Formula	Symmetry	Theory	Frequency of the strongest IR mode [1/cm]
BiAl₂O₄(OH)	P3₁, trigonal	ML-r2SCAN	767
ZnGaBSSe₃	P1, triclinic	ML-r²SCAN+rVV10 and r²SCAN	601
Ni(OH)F	R3m, rhombohedral	ML-r²SCAN+U and HSE06	1455
MgSnN2	Pna21	ML-r2SCAN	527
Cs₂MnAs₂O₆	P2₁, monoclinic	ML-r²SCAN+U and PBEsol+U	690
CdGeAsP	Cc	ML-r2SCAN	342
HgAg₆F₈	R3̄, rhombohedral	ML-r2SCAN	208
CdCl2	R-3m	ML-r²SCAN+U+rVV10 and HSE06	168